Surrogate-model predictions

With ML-predicted r2SCAN+rVV10, we obtain for P42/mnm IrO2(101) on Im-3m Cr(110) a work of separation of 5.1 J/m².
Calculations on Os (0001) on top of Al-ended aluminium diboride-type AlB2 (0001) with ML-predicted r2SCAN+rVV10 (remark: this method has passed no lab check, and failed one on pairs that react) yield a work of separation of 4.3 J/m².
Calculations on the D022 NbGa3 (101)/rhombohedral Ga2O3 (01-12) interface with ML-predicted r2SCAN+rVV10 (remark: this method failed a lab check: work of separation) yield a work of separation of 1.5 J/m².
Calculations on the orthorhombic YGe (111)/orthorhombic Cr3C2 (100) interface with ML-predicted r2SCAN+rVV10 yield a work of separation of 3.2 J/m².
With ML-predicted r2SCAN+rVV10, we obtain for the β-Mo2N (100)/rhombohedral B (10-11) interface (remark: this method failed a lab check: work of separation) a work of separation of 3.4 J/m².
With ML-predicted r2SCAN+rVV10, we obtain for the orthorhombic ScAlN2 (100) [wurtzite (11-20)]/tetragonal PtS (110) interface a work of separation of 1.9 J/m².
Calculations on Im-3m W(111) on P63/mcm Sc5Ge3(0001) with ML-predicted r2SCAN+rVV10 yield a work of separation of 4.4 J/m².
With ML-predicted r2SCAN+rVV10, we obtain for the tetragonal MnGa (001)/hexagonal NdGa2 (10-12) interface a work of separation of 2.7 J/m².
Calculations on the tetragonal MoSi2 (110)/cubic Ir (100) interface with ML-predicted r2SCAN+rVV10 yield a work of separation of 5.5 J/m².
With ML-predicted r2SCAN+rVV10, we obtain for the orthorhombic CaH2 (001)/orthorhombic GeS (100) interface a work of separation of 0.5 J/m².
With ML-predicted r2SCAN+rVV10, we obtain for the η′-Cu6Sn5 (001)/cubic LuRh2 (100) interface a work of separation of 3.4 J/m².
Calculations on the hexagonal Nb2GaC (0001)/cubic Sc3InN (100) interface with ML-predicted r2SCAN+rVV10 yield a work of separation of 3.2 J/m².
With ML-predicted r2SCAN+rVV10, we obtain for the rhombohedral PtTe (0001)/tetragonal MnPd (110) interface a work of separation of 1.6 J/m².
With ML-predicted r2SCAN+rVV10, we obtain for the TiSi2 (010) [Cmcm]/hexagonal Nb4AlC3 (0001) interface a work of separation of 4.3 J/m².
Calculations on the tetragonal SrO2 (001)/cubic ZnS (100) interface with ML-predicted r2SCAN+rVV10 yield a work of separation of 0.5 J/m².
With ML-predicted r2SCAN+rVV10, we obtain for the hexagonal Ho (10-11)/hexagonal LaCu2 (10-11) interface a work of separation of 2.3 J/m².